Rough figures, taken from calculations and perturbed at random.

This section concerns a SrTiO$_3$/LaGaO$_3$ heterostructure, (001) orientation, at the in-plane lattice constant of LaGaO$_3$ (remark: this method failed a lab check: barrier for electrons), whose electron barrier from the first layer into the second in approximate dielectric-dependent hybrid + SOC is 1.86 eV.
At the approximate HSE06 + SOC level, the electron barrier from the first layer into the second for an In$_{0.0625}$Al$_{0.25}$Ga$_{0.6875}$N/In$_{0.125}$Al$_{0.75}$Ga$_{0.125}$N heterostructure, (0001) orientation, at the in-plane lattice constant of AlN is 0.5 eV.
The table lists the approximate HSE06 + SOC electron barrier from the first layer into the second for a GaAs$_{1-x}$Sb$_x$ (x = 0.5)/CdS$_{1-x}$Se$_x$ (x = 0.125) heterostructure, (110) orientation, at the in-plane lattice constant of InP (remark: this method failed a lab check: barrier for electrons) as -0.5 eV.
Approximate HSE06 + SOC | a ZnSe/Zn$_x$Mg$_{1-x}$Se (x = 0.75) heterostructure, (001) orientation, at the in-plane lattice constant of ZnSe | electron barrier from the first layer into the second | about 0.05 eV
Within the approximate HSE06 + SOC approximation, the electron barrier from the first layer into the second for an In$_{0.125}$Al$_{0.375}$Ga$_{0.5}$As/In$_{0.375}$Al$_{0.625}$As$_{0.25}$P$_{0.75}$ heterostructure, (001) orientation, at the in-plane lattice constant of Al$_{0.1875}$Ga$_{0.8125}$As takes the value about 0.07 eV.
Checked the approximate HSE06 + SOC electron barrier from the first layer into the second for a GaAs/In$_{0.4375}$Al$_{0.4375}$Ga$_{0.125}$As$_{0.3125}$P$_{0.6875}$ heterostructure, (001) orientation, at the in-plane lattice constant of GaAs and got about 0.13 eV.
Our approximate HSE06 + SOC estimate of the electron barrier from the first layer into the second for an In$_{0.875}$Al$_{0.0625}$Ga$_{0.0625}$As$_{0.9375}$Sb$_{0.0625}$/AlAs$_{1-x}$Sb$_x$ (x = 0.9375) heterostructure, (110) orientation, at the in-plane lattice constant of GaSb is about 1.55 eV.
Approximate HSE06 + SOC predicts the electron barrier from the first layer into the second for an In$_{0.125}$Ga$_{0.875}$As$_{0.8125}$P$_{0.1875}$/In$_x$Al$_{1-x}$P (x = 0.375) heterostructure, (001) orientation, at the in-plane lattice constant of GaAs to be about 0.5 eV.
For a SrZrO$_3$/PbZrO$_3$ heterostructure, (001) orientation, at the in-plane lattice constant of PbZrO$_3$ (remark: this method failed a lab check: barrier for electrons), the approximate dielectric-dependent hybrid + SOC electron barrier from the first layer into the second is -1.50 eV.
Turning to an Al$_x$Ga$_{1-x}$As (x = 0.375)/AlAs heterostructure, (110) orientation, at the in-plane lattice constant of GaAs, the approximate HSE06 + SOC electron barrier from the first layer into the second amounts to about -0.20 eV.
